Calculated results with some random noise added

approximate HSE06 gives migration of interstitial manganese in HfO2 (Pca21) (polar orthorhombic, charge +3, unpaired electrons: 4) (remark: r2SCAN's barrier changed by +0.44 eV from the smaller supercell to the larger, so it may not be converged in the cell's size) a kinetic barrier to long-range diffusion (along [0 0 1]) of 2.19 eV.